| crystal | space group | theory | estimated band gap Eg [eV] |
|---|---|---|---|
| AsAuCs2Te4 | Fddd, no. 70 | ML-HSE | 0.84 |
| C16H14Br2OS2 | C2, no. 5 | ML-HSE | 3.59 |
| C15H9N3O2 | P-1 | ML-HSE | 2.72 |
| Ba3Ca2S15Th3Ti2 | Cmm2, no. 35 | ML-DD-RSH-CAM with spin-orbit coupling | 2.65 |
| BKLi2O3 | Pnma, no. 62 | ML-HSE | 6.03 |
| O9Pd2Rb3Sr7 | P4mm, no. 99 | ML-HSE | 0.00 |
| EuLiSb | P63/mmc, no. 194 | ML-HSE | 0.32 |
| AsInSeSn | P3m1, no. 156 | ML-HSE | 0.59 |
| UBr2Cl2 | C2/m | ML-HSE | 2.86 |
| FeMnO12V4 | C2, no. 5 | ML-HSE | 1.85 |
| Ga2O7Ti2 | I4/m, no. 87 | ML-HSE | 4.28 |
| K2AgNbS4 | Fddd | an ML model of an optimally tuned hybrid with spin-orbit coupling | 3.87 |
| BaTeS3 | P21/m | ML-HSE | 1.80 |
| N2S8Yb3 | P-3m1, no. 164 | ML-HSE | 0.00 |
| AlF12InRhYb | R-3, no. 148 | ML-HSE | 3.81 |
| Cl6Rb5Tl | C2/m, no. 12 | ML-HSE | 5.55 |